Estimates from a network trained on simulations for known or invented materials (not calculations)

In0.0625Al0.9375As/GaAs (substrate: InAs(001)); ML-HSE06 with spin–orbit coupling (remark: this method failed a lab check); valence band lineup (first layer measured from the second layer) -0.5 eV
In0.5Al0.1875Ga0.3125As/In0.375Al0.5Ga0.125As0.9375P0.0625 (substrate: InP(001)); ML-HSE06 with spin–orbit coupling (remark: this method failed a lab check); valence band lineup (first layer measured from the second layer) 0.1 eV